crystal; symmetry; case; theory; remark; result
Al(111) on VC(110) (rock salt structure); -; -; ML-r2SCAN+rVV10; this method failed a lab check; work of separation 3.78 J/m^2
strontium hexafluorozirconate (SrZrF₆); R3̄; -; ML-r2SCAN+rVV10; -; predicted bandgap energy 7.54 eV
CuRh₂S₄; Pbcn; point defect V_S⁰, S-rich chemical potentials; ML-DFT-r2SCAN; -; defect formation energy 2.02 eV
Hf₃Ti₂Ge₅; P6₃mc; -; ML-r2SCAN+D4; -; shear elastic modulus 72 GPa
Ga₀.₄₃₇₅In₀.₅₆₂₅Sb/AlSb₀.₆₈₇₅As₀.₃₁₂₅ heterojunction on In₀.₆₂₅Al₀.₃₇₅Sb(001); -; -; ML-HSE06 with spin–orbit coupling; this method failed a lab check; conduction band offset Ec(AlAs₀.₃₁₂₅Sb₀.₆₈₇₅) − Ec(In₀.₅₆₂₅Ga₀.₄₃₇₅Sb) 0.42 eV
β-Al₁.₂₅In₀.₂₅Ga₀.₅O₃/β-Ga₀.₇₅Al₁.₂₅O₃ heterojunction on β-Al₀.₇₅Ga₁.₂₅O₃(010); -; -; an ML model of a dielectric-dependent hybrid with spin–orbit coupling; this method failed a lab check; conduction band offset Ec(β-Al₁.₂₅Ga₀.₇₅O₃) − Ec(β-Al₁.₂₅In₀.₂₅Ga₀.₅O₃) 0.63 eV
Sr2CaAlB3O9; P63/m; -; ML-DFT-r2SCAN; -; shear elastic modulus 57 GPa
MnNbCu₂O₂; Fm3̄m; -; ML-DFT-r2SCAN; -; shear elastic modulus 51 GPa
Ca₂NbSb₃O₁₂; P4₂/mnm; -; ML-r2SCAN+rVV10; -; predicted bandgap energy 2.42 eV
Au (111) bonded to Ca-terminated CaTiO₃ (010); -; -; ML-r2SCAN+rVV10 with HSE06 band edges; -; Schottky barrier to the conduction band 2.15 eV
amorphous Si-Pd-C (30 at.% Pd and 6 at.% C, balance Si, ρ = 2.501 g/cm³); -; -; ML-r2SCAN+rVV10; a learned potential made the glass; formation energy relative to the pure elements 0.01 eV/atom
BaRbAsS₄; I4̄; -; ML-DFT-HSE06; -; predicted bandgap energy 3.09 eV